Neural-network predictions for real and hypothetical materials (not first-principles results)

Calculations on Zn on Ga's site in Cu3In2GaSe6 (C2) (in the growth that favours it most) with ML-r2SCAN with HSE06 band edges (remark: further charges may be stable) yield a ΔHf (EF = E_VBM + Eg/2) of 0.16 eV.

Calculations on orthorhombic Cu₃TeI₂ (Imm2, orthorhombic) with ML-r2SCAN yield a formation energy from the elements of -0.14 eV per atom.

With ML-r2SCAN, we obtain for tetragonal WSn₂ReO₈ (I4₁/a, tetragonal) a static dielectric constant κ of 49.4.

Calculations on BaF₂(110) (Fm3̄m) on top of TiIr₃(110) (Pm3̄m) with ML-r2SCAN+rVV10 (remark: this method failed a lab check) yield an interfacial work of separation of 1.30 J/m².

Calculations on Cr3VO4 (Pmn21) with ML-r2SCAN+U yield a formation energy from the elements of -1.90 eV per atom.

Calculations on triclinic Co₃Mg₃La₂BaO₁₃ (P1̄, triclinic) with ML-r2SCAN+U yield a hole effective mass of 3.3 mₑ.

With ML-r2SCAN, we obtain for monoclinic SnAu₂CuSe₄ (C2/c, monoclinic) an estimated bandgap energy of 0.00 eV.

With ML-r2SCAN+D4, we obtain for LaCu2InO5 (P-1) a Tr(κL)/3 of the isotopically pure material at 300 K (BTE, r2SCAN functional) of 5.0 W m⁻¹ K⁻¹.

Calculations on the AlGaN₂(0001̄)/LaZn interface with ML-r2SCAN yield an interfacial energy γ of 0.10 J/m².

With ML-r2SCAN, we obtain for tetragonal Rh₉Eu₂Sc (P4mm, tetragonal) a resistivity ρ at 300 K of 35.7 uOhm cm.

Calculations on Pbam Ti9Se2(010) on P42/nmc HfO2(001) with ML-r2SCAN+rVV10 (remark: this method failed a lab check) yield an interfacial work of separation of 2.01 J/m².

With ML-HSE06 with spin-orbit coupling where it matters, averaged at 300 K, over all directions, we obtain for monoclinic MgAs₂ (P2₁/c, monoclinic) an average effective mass of holes with the HSE06 hybrid functional of 0.54 mₑ.

Calculations on triclinic TlMn₆Li₃Rb₂Cl₁₈ (P1̄, triclinic) with ML-r2SCAN+U+rVV10 yield a formation energy from the elements of -1.77 eV per atom.

Calculations on orthorhombic LiLu₂O₅Tm (Pbam, orthorhombic) with ML-HSE06 (remark: without LO-TO splitting) yield an ω_max(Γ) of 725 1/cm.

Calculations on PrH₂(111) (Fm3̄m) on top of BiFeO₃(112̄0) (R3c) with ML-r2SCAN+rVV10 (remark: this method failed a lab check) yield an interfacial work of separation of 2.38 J/m².

Calculations on melt-quenched amorphous SiO2-Ta2O5-SrO (molar ratio 88:4.7:7.3) with ML-r2SCAN with HSE06's shift (remark: a learned potential made the glass; this method failed a lab check) yield an estimated Eg (Tauc) of 5.70 eV.

Calculations on amorphous Ge40Sn28Ga18Si14 oxide with ML-r2SCAN+rVV10 (remark: a learned potential made the glass) yield a ΔEf of -1.89 eV per atom.

With ML-HSE06, we obtain for Mg3Si2S5(SH)4 (P31m) an estimated bandgap energy of 3.02 eV.

With ML-PBEsol, we obtain for Lu2MoO6 (Pca21) a static dielectric constant κ of 18.2.

With ML-r2SCAN with HSE06's shift, we obtain for glassy Bi₂₇.₃Si₁₀.₆O₆₂.₁ (remark: a learned potential made the glass; this method failed a lab check) an estimated Eg (Tauc) of 3.59 eV.

Calculations on glassy GeAsSe (atomic ratio Ge:As:Se = 35:13:52) with ML-HSE06 (remark: a learned potential made the glass) yield an estimated electronic band gap ignoring tail states of 1.96 eV.

Calculations on hexagonal Mn₃Na₅Br₁₂ (P6̄2m, hexagonal) with ML-r2SCAN+U yield a formation energy from the elements of -1.40 eV per atom.

Calculations on monoclinic PbTiAc₂O₇ (C2, monoclinic) with ML-HSE06 yield a formation energy from the elements of -2.72 eV per atom.

With ML-r2SCAN+rVV10, we obtain for AgZn2SbSe4 (I-42m) a conduction-band effective mass of 0.48 mₑ.